HgGaSn (Fmmm); ML-hybrid DFT (HSE06); estimated band gap: 0.00 eV
MgMnTe3 (R-3); ML-DFT (r2SCAN); estimated band gap: 0.00 eV
SiO2–Ta2O5 glass (84.4 mol% SiO2, 15.6 mol% Ta2O5); ML-hybrid DFT (HSE06) (remark: a learned potential made the glass); estimated gap with tail states: 5.37 eV
amorphous Al2O3 with a crystalline Zr3TaC4 overlayer; ML-DFT (r2SCAN) (remark: a learned potential made the glass); unrelaxed work of separation: 1.37 J/m²
Sn3AsP3 (Pnma), temperature: 300; ML-DFT (r2SCAN); mean lattice thermal conductivity with one isotope of each element at 300 K by the Boltzmann equation in r2SCAN: 13.5 W/(m K)
K2Ni3Ge5O14 (P-1); ML-r2SCAN+U; energy of formation: -1.80 eV/atom
Sb(0001) on an YAlO3(100) substrate; ML-r2SCAN+rVV10 with HSE06 band edges; electron barrier: 3.80 eV
La0.5Bi0.5Al0.5Sc0.5O3/BiGa0.5In0.5O3 heterojunction, (001) orientation, at the in-plane lattice constant of NdGaO3; an ML model of a dielectric-dependent hybrid with spin–orbit coupling (remark: this method failed a lab check); electron barrier from the first layer into the second: -0.02 eV
Be3Se2S (Cmc21); ML-r2SCAN+rVV10; energy of formation: -1.03 eV/atom
Si0.15625Ge0.84375/Zn0.875Mg0.125S0.125Se0.875 heterojunction, (001) orientation, at the in-plane lattice constant of ZnSe; ML-HSE06 with spin–orbit coupling (remark: this method failed a lab check); hole barrier from the first layer into the second: 1.58 eV
YGe(001) (Cmcm)/SnO2(110) (P42/mnm) stack, fit 3; ML-r2SCAN+rVV10 with HSE06 band edges (remark: this method failed a lab check); electron barrier: -0.56 eV
CsH5P2O6 (C2/c); ML-DFT (r2SCAN); static permittivity: 5.07